{"compound": "Eu3InO6", "space_group": "R-3", "system": "(11-20) surface plane", "method": "ML-r²SCAN", "IP [eV]": 4.3}